formula, space group, case, method, remark, result
Nb2MoO8, No. 31, -, ML-r2SCAN meta-GGA, -, enthalpy of formation -2.58 eV per atom
pyrochlore Bi2Ru2O7(111)/C15 NdMg2(111), -, -, ML-r2SCAN+rVV10, this method failed a lab check, ideal work of separation 4.23 J/m²
Sc(10-10)–ML HfS2 interface, -, -, ML-r2SCAN+rVV10 with HSE06 band edges, this method failed a lab check, electron Schottky barrier 0.46 eV
Li2Ni2GaAlO6, No. 5, -, ML-r2SCAN+U, without LO-TO splitting, maximum zone-center phonon frequency (no LO-TO splitting) 646 1/cm
melt-quenched amorphous Ga17Ge19Sb12Te52, -, -, ML-r2SCAN+rVV10, a learned potential made the glass, tensile modulus 27.7 GPa
amorphous Si77As23 oxide, -, -, ML-r2SCAN+rVV10, a learned potential made the glass, tensile modulus 59 GPa
3C-elemental silver, -, dilute solid solution of silicon, ML-r2SCAN meta-GGA, -, solution enthalpy referenced to the pure solute element 0.88 eV
MgAl2TeAs3P(010) surface, No. 36, -, ML-r2SCAN meta-GGA, -, ionization potential 5.18 eV